Crystal & Space group & Method & Remark & Result \\
\hline
MnSn(BS3)2 & R-3 & ML-r2SCAN+U & - & mean-field critical temperature 31 K \\
LiScSe2O8 & P-4n2 & ML-r2SCAN & - & predicted Eg (direct) 4.3 eV \\
LiCs2PO4 & F-43m & ML-r2SCAN & - & vibrational energy at 0 K 70 meV atom⁻¹ \\
Zr4N2InTe & P-6m2 & ML-r2SCAN & - & width of the photon-energy range with hyperbolic dispersion 0.00 eV \\
Zr3Ti2Nb9Al2 & Pnma & ML-r2SCAN & - & Debye sound velocity vD 2.8 km s⁻¹ \\
CrW & Cm & ML-r2SCAN & - & K/G 1.9 \\
Os4TaTi3C4 & Pma2 & ML-PBEsol & - & mass density 14 g/cm³ \\
Zr2B3PRu2 & C2/m & ML-r2SCAN & - & cell volume per atom 12 Å^3/atom \\
InZnAgF6 & P-31c & ML-r2SCAN & - & integrated IR intensity (strongest peak) 564 km/mol \\
Pd8La2Sb & Amm2 & ML-r2SCAN & - & visible light transmittance of a 10 nm film 24 % \\
Sb/diamond(100) contact & - & ML-r2SCAN with HSE06 band edges & this method failed a lab check & φBp 1.0 eV \\
CdRb2Cl4 & Pnma & ML-r2SCAN+U & - & phonon free energy Fph(50 K) 18 meV atom⁻¹ \\